{"formula": "KCuO₂(110)/tetragonal ZrO₂(100) junction, lattice match 2", "xc": "ML-r2SCAN+rVV10 with HSE06 band edges", "ΔE_v (KCuO₂ relative to ZrO₂) [eV]": -0.3}
{"formula": "Pd(001) deposited on N-terminated Ta₂N(1̄21̄1) (ε-Fe2N type)", "xc": "ML-r2SCAN+rVV10", "remark": "this method failed a lab check", "reversible work per unit area to separate the interface into two free surfaces [J/m2]": 4.0}